Machine-learning estimates, not calculations

{"compound": "Pm-3m TbMg(111) on Pnma YAlO3(110)", "method": "surrogate r2SCAN+rVV10", "remark": "this method failed a lab check: work of separation", "work of separation [J/m²]": 2}
{"compound": "IrSi(010) [Pnma] deposited on AlN(0001)A [P6_3mc]", "method": "surrogate r2SCAN+rVV10", "remark": "this method failed a lab check: work of separation", "work of separation [J/m²]": 3}
{"compound": "SrHg(110) [Pm-3m] deposited on Y3Ge4(001) [Cmcm]", "method": "surrogate r2SCAN+rVV10", "work of separation [J/m²]": 1.5}
{"compound": "Ba2Nb5O9(001) [P4/mmm] deposited on NiCl2(0001) [R-3m]", "method": "surrogate r2SCAN+rVV10", "remark": "this method failed a lab check: work of separation", "work of separation [J/m²]": 0.8}